compound; space group; system; theory; result
CeHfSn14O32; P21; -; ML-r²SCAN; effective hole mass 3.5 m0
InAlAs2 (110) contacted by Nb5Si3; -; -; ML-r²SCAN; interfacial energy σ 1.31 J m-2
RbKPuF6; P-31c; (0001) surface, from the bulk band edges; ML-HSE; VBM depth below vacuum 6.57 eV
Ag; Fm-3m; dilute Ir solute; ML-r²SCAN; dissolution energy from the elemental solute 1.64 eV